# Surrogate-model predictions (not calculations)

When AlPtGa (space group P63/mmc) is calculated with ML-GGA-PBEsol, the bulk resistivity at room temperature is 11.9 micro-ohm cm.
When PtPd$_{2}$Si (space group Pmna) is calculated with ML-r2SCAN meta-GGA, the bulk resistivity at room temperature is 22.2 micro-ohm cm.
When PbLi$_{4}$ (space group P6$_{3}$mc) is calculated with ML-GGA-PBEsol, the bulk resistivity at room temperature is 37.2 micro-ohm cm.
When Pt$_{4}$HoB (space group P6/mmm) is calculated with ML-r2SCAN meta-GGA, the bulk resistivity at room temperature is 31.0 micro-ohm cm.
When CaHf3Mg5Pd3 (space group Amm2) is calculated with ML-PBEsol + SOC, the bulk resistivity at room temperature is 57 micro-ohm cm.
When Zn$_{4}$Sc$_{3}$Er (space group C2/m) is calculated with ML-PBEsol + SOC, the bulk resistivity at room temperature is 47 micro-ohm cm.
We ran ML-r2SCAN meta-GGA on Ir$_{7}$Y$_{4}$Si$_{6}$ (space group Im$\bar{3}$m) and found that its bulk resistivity at room temperature is 45.3 micro-ohm cm.
When MoRhIr4 (space group Cmmm) is calculated with ML-r2SCAN meta-GGA, the bulk resistivity at room temperature is 12.2 micro-ohm cm.
We ran ML-GGA-PBEsol on Au$_{8}$Ag$_{2}$Mg (space group R$\bar{3}$m) and found that its bulk resistivity at room temperature is 5.2 micro-ohm cm.
We ran ML-r2SCAN meta-GGA on Ba4Mg3Au (space group P4/mmm) and found that its bulk resistivity at room temperature is 49 micro-ohm cm.
We ran ML-r2SCAN meta-GGA on Au$_{2}$LaSi$_{2}$ (space group I4/mmm) and found that its bulk resistivity at room temperature is 17.5 micro-ohm cm.
We ran ML-PBEsol + SOC on Sc$_{29}$Te$_{5}$Au$_{12}$S$_{14}$ (space group I4/m) and found that its bulk resistivity at room temperature is 92 micro-ohm cm.
We ran ML-r2SCAN meta-GGA on CoYbP$_{5}$ (space group P4/mmm) and found that its bulk resistivity at room temperature is 41.2 micro-ohm cm.
We ran ML-r2SCAN meta-GGA on Pd$_{18}$V$_{4}$Zr$_{2}$CaSr$_{15}$ (space group C2/c) and found that its bulk resistivity at room temperature is 79 micro-ohm cm.
When TaPt4 (space group I4/m) is calculated with ML-GGA-PBEsol, the bulk resistivity at room temperature is 37.9 micro-ohm cm.
We ran ML-GGA-PBEsol on Mo$_{3}$InN$_{5}$ (space group P$\bar{1}$) and found that its bulk resistivity at room temperature is 83 micro-ohm cm.
When NiIrSi2 (space group P21/m) is calculated with ML-PBEsol + SOC, the bulk resistivity at room temperature is 28.2 micro-ohm cm.
We ran ML-r2SCAN meta-GGA on Co$_{3}$FeCa$_{2}$Si$_{4}$ (space group C222) and found that its bulk resistivity at room temperature is 15.6 micro-ohm cm.
When Ni$_{3}$CoCr (space group P2$_{1}$/m) is calculated with ML-r2SCAN meta-GGA, the bulk resistivity at room temperature is 26.5 micro-ohm cm.
We ran ML-PBEsol + SOC on CrW$_{3}$ (space group P2/m) and found that its bulk resistivity at room temperature is 9.1 micro-ohm cm.
When PrInNi3 (space group No. 12) is calculated with ML-r2SCAN meta-GGA, the bulk resistivity at room temperature is 42.1 micro-ohm cm.
When Nb$_{3}$Ti (space group Immm) is calculated with ML-r2SCAN meta-GGA, the bulk resistivity at room temperature is 49 micro-ohm cm.
When LaBaSe$_{2}$ (space group P6$_{3}$/mmc) is calculated with ML-GGA-PBEsol, the bulk resistivity at room temperature is 38.0 micro-ohm cm.
We ran ML-r2SCAN meta-GGA on FeSc$_{3}$Si$_{3}$ (space group C2/m) and found that its bulk resistivity at room temperature is 90 micro-ohm cm.